Estimates for ideal, clean interfaces

At the estimated r2SCAN+rVV10 level, R-3m B6O(10-11) on Pnma BaCO3(100) shows an interfacial work of separation of 1.61 J m-2.

At the estimated r2SCAN+rVV10 level, Te(10-10) on a NaI(100) substrate shows an interfacial work of separation of 0.21 J m-2.

At the estimated r2SCAN+rVV10 level, NbAs(001) on a TaIr₃(100) substrate shows an interfacial work of separation of 5.3 J m-2.

According to estimated r2SCAN+rVV10, P63/mmc Hf(10-10) on Fm-3m LaBi(100) has an interfacial work of separation of 1.97 J m-2.

At the estimated r2SCAN+rVV10 level, Cu₃Al(001) on a Cu₂CdSiSe₄(010) substrate (remark: this method failed a lab check: work of separation) shows an interfacial work of separation of 0.98 J m-2.

At the estimated r2SCAN+rVV10 level, Ag(111) on a cubic GeTe(110) substrate (remark: this method failed a lab check: work of separation) shows an interfacial work of separation of 0.98 J m-2.

At the estimated r2SCAN+rVV10 level, Co₂MnSi(111) on a β-Co(110) substrate shows an interfacial work of separation of 5.05 J m-2.

At the estimated r2SCAN+rVV10 level, MgSiN₂(010) on a Zr₃GeO₈(001) substrate shows an interfacial work of separation of 2.94 J m-2.

According to estimated r2SCAN+rVV10, ScAl₃(110) on an AgGaS₂(103) substrate (remark: this method failed a lab check: work of separation) has an interfacial work of separation of 1.85 J m-2.

According to estimated r2SCAN+rVV10, Mo₅Si₃(110) on a Co₂FeAl(110) substrate has an interfacial work of separation of 4.13 J m-2.

At the estimated r2SCAN+rVV10 level, CsPbF₃(100) on a Ba₄Sb₂O(001) substrate shows an interfacial work of separation of 0.61 J m-2.

According to estimated r2SCAN+rVV10, I4/mmm TiAl3(001) on Fm-3m PtSn2(110) has an interfacial work of separation of 2.3 J m-2.

According to estimated r2SCAN+rVV10, Rb₂SnCl₆(100) on a BaNiF₆(10-10) substrate has an interfacial work of separation of 0.45 J m-2.

At the estimated r2SCAN+rVV10 level, P63/mmc Be(0001) on P-6m2 TaN(10-11) shows an interfacial work of separation of 4.04 J m-2.

According to estimated r2SCAN+rVV10, NiSi(011) on a Ta₃B₂(100) substrate has an interfacial work of separation of 5.25 J m-2.

According to estimated r2SCAN+rVV10, VH₂(110) on a SiSe₂(110) substrate (remark: this method failed a lab check: work of separation) has an interfacial work of separation of 0.56 J m-2.

At the estimated r2SCAN+rVV10 level, Pm-3m Pd3Sn(111) on P41212 Ti5Si4(001) shows an interfacial work of separation of 3.3 J m-2.

At the estimated r2SCAN+rVV10 level, Pm-3m TmIn3(111) on Im-3m Ta(100) shows an interfacial work of separation of 2.84 J m-2.

At the estimated r2SCAN+rVV10 level, Mo₂GaC(0001) on an IrO₂(110) substrate shows an interfacial work of separation of 4.33 J m-2.

According to estimated r2SCAN+rVV10, Pnma NiGe(001) on R-3c AlF3(01-12) (remark: this method failed a lab check: work of separation) has an interfacial work of separation of 0.36 J m-2.

According to estimated r2SCAN+rVV10, GaAs(110) on a Bi₂S₃(100) substrate has an interfacial work of separation of 0.44 J m-2.

According to estimated r2SCAN+rVV10, Pm-3m ThTe(110) on Fm-3m Ni(111) has an interfacial work of separation of 3.13 J m-2.

At the estimated r2SCAN+rVV10 level, Im-3m W(110) on Fm-3m Au(110) shows an interfacial work of separation of 3.41 J m-2.

At the estimated r2SCAN+rVV10 level, Pt₂Ge(10-10) on a TmAu(100) substrate shows an interfacial work of separation of 4.12 J m-2.

At the estimated r2SCAN+rVV10 level, SrTl(111) on a NbB₂(0001) substrate shows an interfacial work of separation of 2.51 J m-2.

At the estimated r2SCAN+rVV10 level, Fe₃Al(100) on a WSe₂(0001) substrate (remark: this method failed a lab check: work of separation) shows an interfacial work of separation of 1.2 J m-2.

According to estimated r2SCAN+rVV10, I4/mcm Co2B(101) on P4/mmm FePt(100) has an interfacial work of separation of 3.62 J m-2.

At the estimated r2SCAN+rVV10 level, ScPd₃(100) on a Mg₂NF(100) substrate (remark: this method failed a lab check: work of separation) shows an interfacial work of separation of 1.73 J m-2.

At the estimated r2SCAN+rVV10 level, ScPt(111) on a Rh₂P(111) substrate shows an interfacial work of separation of 2.87 J m-2.

According to estimated r2SCAN+rVV10, Ta(100) on a Ba₃GeO(010) substrate (remark: this method failed a lab check: work of separation) has an interfacial work of separation of 1.25 J m-2.

At the estimated r2SCAN+rVV10 level, Y₅Ge₃(0001) on a Sb₂Te₂Se(0001) substrate (remark: this method failed a lab check: work of separation) shows an interfacial work of separation of 2.15 J m-2.

At the estimated r2SCAN+rVV10 level, TiRe(100) on a Te₂SO₇(010) substrate (remark: this method failed a lab check: work of separation) shows an interfacial work of separation of 1.5 J m-2.